# Surrogate-model predictions for materials that may not exist (not calculations)

Q: What does ML-r²SCAN with HSE06's shift give for melt-quenched amorphous 46Ta2O5-15.3Nb2O5-21TiO2-17.7ZrO2 (mol%) (remark: a learned potential made the glass; this method failed a lab check)?
A: The estimated Tauc gap is 4.4 eV.

Q: What does ML-r²SCAN with HSE06's shift give for melt-quenched amorphous 31.6Al2O3-49.6SiO2-18.8Y2O3 (mol%) (remark: a learned potential made the glass; this method failed a lab check)?
A: The estimated Tauc gap is 6.3 eV.

Q: What does ML-r²SCAN with HSE06's shift give for melt-quenched amorphous 57HfO2-26ZrO2-17SiO2 (mol%) (remark: a learned potential made the glass; this method failed a lab check)?
A: The estimated Tauc gap is 5.4 eV.

Task: estimate the ML-r²SCAN with HSE06's shift result for melt-quenched amorphous 69.4HfO2-17.6Al2O3-12.9ZrO2 (mol%) (remark: a learned potential made the glass; this method failed a lab check).
Answer: estimated Tauc gap 5.5 eV

Q: What does ML-r²SCAN with HSE06's shift give for melt-quenched amorphous Hf0.83Si0.17O1.405N0.396 (remark: a learned potential made the glass; this method failed a lab check)?
A: The estimated Tauc gap is 4.1 eV.

Task: estimate the ML-r²SCAN with HSE06's shift result for melt-quenched amorphous Zn19La65Se16 (remark: a learned potential made the glass; this method failed a lab check).
Answer: estimated Tauc gap 2.3 eV

Q: What does ML-r²SCAN with HSE06's shift give for amorphous Mo92Nb8 oxide (remark: a learned potential made the glass; this method failed a lab check)?
A: The estimated Tauc gap is 3.9 eV.

Task: estimate the ML-r²SCAN with HSE06's shift result for amorphous Te59Nb31Al10 oxide (remark: a learned potential made the glass; this method failed a lab check).
Answer: estimated Tauc gap 3.7 eV

Task: estimate the ML-r²SCAN with HSE06's shift result for melt-quenched amorphous 50.3TiO2-40.4GeO2-9.3Ta2O5 (mol%) (remark: a learned potential made the glass; this method failed a lab check).
Answer: estimated Tauc gap 4.4 eV

Q: What does ML-r²SCAN with HSE06's shift give for melt-quenched amorphous 66.7SiO2-24BaO-9.3Al2O3 (mol%) (remark: a learned potential made the glass; this method failed a lab check)?
A: The estimated Tauc gap is 6.4 eV.

Task: estimate the ML-r²SCAN with HSE06's shift result for melt-quenched amorphous Si36S61Te3 (remark: a learned potential made the glass; this method failed a lab check).
Answer: estimated Tauc gap 3.1 eV

Q: What does ML-r²SCAN with HSE06's shift give for amorphous Si50Ca45Co5 oxynitride with 47% N (remark: a learned potential made the glass; this method failed a lab check)?
A: The estimated Tauc gap is 4.1 eV.

Task: estimate the ML-r²SCAN with HSE06's shift result for melt-quenched amorphous 55.2ZrO2-29.9TiO2-14.9La2O3 (mol%) (remark: a learned potential made the glass; this method failed a lab check).
Answer: estimated Tauc gap 4.5 eV

Q: What does ML-r²SCAN with HSE06's shift give for melt-quenched amorphous 60B2O3-26Al2O3-14Bi2O3 (mol%) (remark: a learned potential made the glass; this method failed a lab check)?
A: The estimated Tauc gap is 4.9 eV.

Q: What does ML-r²SCAN with HSE06's shift give for melt-quenched amorphous Si0.53Al0.35Sr0.12O1.304N0.267 (remark: a learned potential made the glass; this method failed a lab check)?
A: The estimated Tauc gap is 5.7 eV.

Task: estimate the ML-r²SCAN with HSE06's shift result for melt-quenched amorphous Si0.64Al0.36O0.528N0.861 (remark: a learned potential made the glass; this method failed a lab check).
Answer: estimated Tauc gap 4.9 eV

Task: estimate the ML-r²SCAN with HSE06's shift result for melt-quenched amorphous P3S89Te8 (remark: a learned potential made the glass; this method failed a lab check).
Answer: estimated Tauc gap 1.9 eV

Task: estimate the ML-r²SCAN with HSE06's shift result for amorphous Sn89Si11 oxide (remark: a learned potential made the glass; this method failed a lab check).
Answer: estimated Tauc gap 2.4 eV

Task: estimate the ML-r²SCAN with HSE06's shift result for amorphous Si48As14Te30Se8 (remark: a learned potential made the glass; this method failed a lab check).
Answer: estimated Tauc gap 1.2 eV

Task: estimate the ML-r²SCAN with HSE06's shift result for melt-quenched amorphous Mn24S68Se8 (remark: a learned potential made the glass; this method failed a lab check).
Answer: estimated Tauc gap 1.7 eV

Task: estimate the ML-r²SCAN with HSE06's shift result for melt-quenched amorphous 70.5La2O3-21.4ZrO2-8Nb2O5 (mol%) (remark: a learned potential made the glass; this method failed a lab check).
Answer: estimated Tauc gap 4.7 eV

Task: estimate the ML-r²SCAN with HSE06's shift result for melt-quenched amorphous 39.5Ta2O5-36B2O3-24.6TiO2 (mol%) (remark: a learned potential made the glass; this method failed a lab check).
Answer: estimated Tauc gap 4.6 eV

Q: What does ML-r²SCAN with HSE06's shift give for melt-quenched amorphous 38.3La2O3-49.6SiO2-12Al2O3 (mol%) (remark: a learned potential made the glass; this method failed a lab check)?
A: The estimated Tauc gap is 6.1 eV.

Q: What does ML-r²SCAN with HSE06's shift give for amorphous Zr51N30Si19 oxynitride with 30% N (remark: a learned potential made the glass; this method failed a lab check)?
A: The estimated Tauc gap is 3.5 eV.